{"compound": "manganese", "space_group": "I-43m, cubic", "system": "dilute limit of Sn doping", "method": "ML-r²SCAN", "heat of solution from its element [eV]": -0.3}